Throughout this document, values are a machine-learned model's estimates of what the named functional would produce, not calculations or measurements. Some random noise has been added.

If ML-HSE is used for a complex of carbon in an interstitial position and niobium substituting for germanium in zinc-blende SiGe (an ordered alloy), the resulting complex binding energy (neutral pair from neutral constituents, energy cost of separating the pair) is 2.5 eV.
Within the ML-HSE approximation, the binding energy Eb (energy released on pairing) for neutral defects for the Ru(Sc)–Na(i) pair in cubic scandium(III) oxide (Ia-3, No. 206) takes the value 1.4 eV.
The bulk-to-interface transfer energy (dopant energy at the best interface site minus that in the semiconductor) for an extra Ru atom between lattice sites placed at the Bi (arsenic type)-on-Ge (100) interface (remark: an idealized interface), according to ML-r²SCAN, is -0.8 eV.
If you need the work of adhesion (energy per area to part the interface into relaxed surfaces, leaving the impurity where the energy is lower) for the Re (0001)/NbN (001) junction incorporating H at an areal density of 11.3 nm^-2 (remark: this method has passed no lab check, and failed one on pairs that react), ML-r2SCAN+rVV10 gives 1.3 J/m².
Property: binding energy of the added interstitial; system: the As4V cluster in diamond-cubic Ge (Fd-3m) with the Mn interstitial attached (remark: all defects neutral); ML-HSE value: 3.09 eV.
When the S interstitial sitting between the Ta₅B₆ film and the Si (110) surface (remark: an idealized interface) is treated with ML-r²SCAN, the segregation energy (best interface site versus semiconductor bulk, negative values favour pile-up) is about -1.72 eV.
Property: work of separation; system: the RuAl (110)/MoB (112) interface after the addition of 0.25 ML of C (remark: not checked against measurements); ML-r²SCAN value: 3.7 J/m².
Density functional theory with ML-HSE puts the cluster binding energy (isolated neutral vacancy and dopants minus the neutral cluster) for a vacancy with one P and three Sb on neighbouring lattice sites in diamond-cubic Ge (Fd-3m) at about 6.13 eV.
The ML-HSE number for the Eb (neutral pair from neutral constituents, > 0 is attractive) of the Cr_{Sn}–N_{O} complex in rutile SnO2 is 1.4 eV.
